This document contains no calculations or measurements, only machine-learned estimates of what each named method would give. Some random noise has been added.

[ML-estimated DFT (r2SCAN)] The best-site segregation energy (interface minus semiconductor interior) for one Zn atom in place of a host Ge atom at the boundary between Ge(111) and a film of Mo (bcc) (remark: an idealized interface) is -0.63 eV.
For reference, the ML-estimated DFT (r2SCAN) dopant segregation energy (positive if the dopant prefers the semiconductor interior to every interface site) for the Mg-on-Ge substitution at the boundary between Ge(110) and a film of LaCu₂ (remark: an idealized interface) is -2.0 eV.
In this work, the dopant segregation energy (positive if the dopant prefers the semiconductor interior to every interface site) for substitutional Be on the Si site at the interface of Ni₃Sb on Si(001) (remark: an idealized interface) at the ML-estimated DFT (r2SCAN) level is about -1.8 eV.
ML-estimated DFT (r2SCAN) | the Zr/Ge(001) heterointerface hosting an extra Al atom between lattice sites (remark: an idealized interface) | bulk-to-interface segregation energy | -2.8 eV
When Sb at a site normally held by Ge at the Al₀.₈Y₀.₂O₁.₅/Ge(001) interface (remark: an idealized interface; a learned potential made the glass) is treated with ML-estimated DFT (r2SCAN), the segregation energy (dopant energy at the best interface site minus that inside the semiconductor) is about -0.03 eV.
The best-site segregation energy that ML-estimated DFT (r2SCAN) assigns to the Zn_Si substitutional defect at the interface that Si(110) forms with CaSi (remark: an idealized interface) is about -1.5 eV.
Density functional theory with ML-estimated DFT (r2SCAN) puts the minimum segregation energy (interface minus semiconductor interior, at the most favourable site) for the LaGe/Si(111) heterointerface hosting one S atom in an interstitial position (remark: an idealized interface) at -4.8 eV.
System: the Mo interstitial at the buried interface of ErSi-covered Ge(110) (remark: an idealized interface); functional: ML-estimated DFT (r2SCAN); segregation energy (minimum dopant energy over interface sites minus its energy within the semiconductor): -2.7 eV.
We report the ML-estimated DFT (r2SCAN) interfacial dopant segregation energy for the As_Ge substitutional defect at the boundary between Ge(111) and a film of ZrSi₂ (C49) (remark: an idealized interface) as about -1.5 eV.
For a system consisting of Sn on the Si sublattice placed at the NbB₂ (AlB2 type)-on-Si(110) interface (remark: an idealized interface), the ML-estimated DFT (r2SCAN) segregation energy (dopant energy at the best interface site minus that inside the semiconductor) is about -1.1 eV.
For the bulk-to-interface transfer energy (dopant energy at the best interface site minus that in the semiconductor) of substitutional Te at the buried interface of Ti₂Pd₃ (relaxed from COD 1522188)-covered SiGe(110) (remark: an idealized interface), ML-estimated DFT (r2SCAN) yields -1.8 eV.
For the best-site segregation energy (interface minus semiconductor interior) for an extra Mo atom between lattice sites at the interface of SiGe(110) with an overlayer of IrSi (MnP type) (remark: an idealized interface), the ML-estimated DFT (r2SCAN) value is -0.5 eV.
We consider one P atom in place of a host Ge atom at the interface that Ge(110) forms with Ru₂Si (Co2Si type) (remark: an idealized interface), for which the ML-estimated DFT (r2SCAN) segregation energy (minimum dopant energy over interface sites minus its energy within the semiconductor) is -1.53 eV.
ML-estimated DFT (r2SCAN) interfacial dopant segregation energy for a single Te atom replacing Si in the interfacial region of Ni₂Ga₃/Si(110) (remark: an idealized interface): -2.0 eV.
Note on an extra Na atom between lattice sites at the Si(001) face beneath a layer of PdSn₃ (remark: an idealized interface): bulk-to-interface segregation energy with ML-estimated DFT (r2SCAN) is -1.8 eV.
